Surrogate-model predictions

ML-estimated r2SCAN+rVV10 run on tetragonal W2B (001) on top of tetragonal SnO2 (100) (remark: this method failed a lab check: work of separation) finished: work of separation W_sep = 3.8 J m⁻²
ML-estimated r2SCAN+rVV10 run on cubic Laves phase PrPt2 (110) on top of orthorhombic PtGe (101) finished: work of separation W_sep = 2.9 J m⁻²
ML-estimated r2SCAN+rVV10 run on Sb (0001)/WC-terminated W2C (110) (ζ-Fe2N structure) (remark: this method has passed no lab check, and failed one on pairs that react) finished: work of separation W_sep = 2.1 J m⁻²
ML-estimated r2SCAN+rVV10 run on rhombohedral Ba2PCl (10-14) on top of cubic TbNiSb (110) finished: work of separation W_sep = 1.1 J m⁻²
ML-estimated r2SCAN+rVV10 run on tetragonal TaMoN (001) on top of tetragonal NbP (001) finished: work of separation W_sep = 2.7 J m⁻²
ML-estimated r2SCAN+rVV10 run on tetragonal MoO2 (001) on top of tetragonal KAlF4 (001) (remark: this method failed a lab check: work of separation) finished: work of separation W_sep = 0.3 J m⁻²
ML-estimated r2SCAN+rVV10 run on tetragonal HfH2 (101) on top of bcc Ta (100) finished: work of separation W_sep = 3 J m⁻²
ML-estimated r2SCAN+rVV10 run on cubic SiC2N4 (100) on top of cubic RuSi (100) finished: work of separation W_sep = 1.5 J m⁻²
ML-estimated r2SCAN+rVV10 run on I-42d SiO2(110) on P63/mmc CuScO2(11-22) finished: work of separation W_sep = 2.2 J m⁻²
ML-estimated r2SCAN+rVV10 run on Fm-3m DyH2(110) on R-3m GaGeTe(0001) (remark: this method failed a lab check: work of separation) finished: work of separation W_sep = 0.6 J m⁻²
ML-estimated r2SCAN+rVV10 run on Fddd Sc2Te3(001) on Pnma LaScO3(001) finished: work of separation W_sep = 1.5 J m⁻²
ML-estimated r2SCAN+rVV10 run on 1T'-MoTe2 (001) on top of cubic Sc3InN (110) finished: work of separation W_sep = 1.6 J m⁻²
ML-estimated r2SCAN+rVV10 run on Fm-3m NbN(100) on Fdd2 Ba3P4(010) (remark: this method failed a lab check: work of separation) finished: work of separation W_sep = 0.8 J m⁻²
ML-estimated r2SCAN+rVV10 run on Pc Ag2ZnSiS4(010) on P-3m1 MgAl2C2(10-11) finished: work of separation W_sep = 1 J m⁻²
ML-estimated r2SCAN+rVV10 run on P3121 BaZnO2(01-12) on F-43m LiAlGe(110) finished: work of separation W_sep = 1.2 J m⁻²
ML-estimated r2SCAN+rVV10 run on cubic GeTe (100) on top of orthorhombic InOF (101) finished: work of separation W_sep = 0.6 J m⁻²